SnBeK2Te4 (No. 59), temperature: 300 | ML-r2SCAN | lattice contribution to the thermal conductivity at 300 K (directional average, single isotope per element, r2SCAN + BTE) 0.70 W/m·K
TaBr5 (P-1) | ML-r2SCAN+rVV10 (remark: without LO-TO splitting) | ω_max(Γ) 262 1/cm
Cd5SeTe4 (No. 160), antisite Se on the Cd sublattice | ML-DD-RSH-CAM (remark: further charges may be stable) | acceptor level (0/−) above E_v 1.34 eV
γ-Ni, Cr in dilute solid solution | ML-r2SCAN | solution enthalpy referenced to the pure solute element 0.06 eV
MnAs2O5 (010) (No. 63), from the bulk band edges | ML-HSE06 | E_vac − E_VBM 6.54 eV
CaCO3(10−14) (calcite structure) covered by Al3Sc(111) | ML-r2SCAN+rVV10 (remark: this method failed a lab check) | work of separation (WoS) 0.60 J m⁻²
Ge3Mo4S11 (P-3) | ML-r2SCAN+rVV10, without spin-orbit coupling, averaged at 300 K, over all directions | average hole effective mass 1.14 m₀
MoCoF6 (01-12) (No. 166) | ML-r2SCAN+U | surface energy 0.39 J m⁻²
RhPO4 (No. 63), calculated at 300 K | ML-r2SCAN | κ_lat without phonon-isotope scattering 31.4 W/m·K
Al3V2Sc4C3 (No. 15) | ML-r2SCAN | E_f -0.60 eV atom⁻¹
non-crystalline 51.9SiO2–24.4Al2O3–23.7B2O3 (mol%) | ML-r2SCAN with HSE06's shift (remark: a learned potential made the glass; this method failed a lab check) | predicted optical band gap (Tauc) 6.92 eV
BiBa2SbTe6 (10-14) (No. 148) | ML-r2SCAN+rVV10 | E_vac − E_VBM 4.88 eV
Mo(110) on LaScO3(100) (orthorhombic perovskite structure) | ML-r2SCAN+rVV10 (remark: this method failed a lab check) | work of separation (WoS) 1.97 J m⁻²
amorphous As84Y16 oxide | ML-r2SCAN (remark: a learned potential made the glass) | energy of formation (E_form) -2.09 eV atom⁻¹
Zn2MgSe3 (No. 44) | ML-r2SCAN+rVV10 | lattice contribution to the thermal conductivity at 300 K (directional average, single isotope per element, r2SCAN + BTE) 14.2 W/m·K
C15H10Br2O (No. 2) | ML-HSE06 | predicted energy gap 3.42 eV